Approximate values from a learned model for materials that may not exist (not calculations).

We ran ML-r2SCAN shifted to the HSE06 gap on NaLiGeWN4 (I-4) and found that its predicted offset of the absorption onset above the band gap is 0.383 eV.

When C6H5O3TiBi (P-1) is calculated with ML-r2SCAN+rVV10 shifted to the HSE06 gap, the predicted offset of the absorption onset above the band gap is 0.111 eV.

When Ge(NO3)2 (Pa-3) is calculated with ML-r2SCAN+U shifted to the HSE06 gap, the predicted offset of the absorption onset above the band gap is 0.136 eV.

We ran ML-r2SCAN shifted to the HSE06 gap on SrCrSeO6 (P312) and found that its predicted offset of the absorption onset above the band gap is 0.045 eV.

We ran ML-r2SCAN+U shifted to the HSE06 gap on tetragonal Ni₁₅O₁₆ (I4/mmm, No. 139) and found that its predicted offset of the absorption onset above the band gap is 0.200 eV.

We ran ML-r2SCAN shifted to the HSE06 gap on RbOF6 (R-3) and found that its predicted offset of the absorption onset above the band gap is 0.028 eV.

When monoclinic KNdP₄O₁₂ (P2₁, No. 4) is calculated with ML-r2SCAN shifted to the HSE06 gap (remark: 4f levels left out), the predicted offset of the absorption onset above the band gap is 0.573 eV.

When rhombohedral ordered MgTe₀.₅S₀.₅ (R3m, No. 160) is calculated with ML-r2SCAN+rVV10 shifted to the HSE06 gap, the predicted offset of the absorption onset above the band gap is 0.807 eV.

We ran ML-r2SCAN shifted to the HSE06 gap with spin–orbit coupling on orthorhombic Ge₂SnSe₃ (Immm, No. 71) and found that its predicted offset of the absorption onset above the band gap is 0.153 eV.

We ran ML-r2SCAN shifted to the HSE06 gap on SrGa2Se4 (Fddd) and found that its predicted offset of the absorption onset above the band gap is 0.295 eV.

We ran ML-r2SCAN shifted to the HSE06 gap on triclinic MgPdGeO₅ (P-1, No. 2) and found that its predicted offset of the absorption onset above the band gap is 0.256 eV.

When Tl2NiF6 (Fm-3m) is calculated with ML-r2SCAN+U shifted to the HSE06 gap, the predicted offset of the absorption onset above the band gap is 0.174 eV.